# Estimates from a network trained on simulations for materials that may not exist (not simulated directly)

Within ML-DFT (r2SCAN), ZrO2 covered by Ba3Y (remark: a learned potential made the glass; this method failed a lab check) is found to have an effective work function of 3.6 eV.
HfSiO4 covered by largely disordered AuAl was studied in ML-DFT (r2SCAN) (remark: a learned potential made the glass; this method failed a lab check), where its effective work function equals 4.1 eV.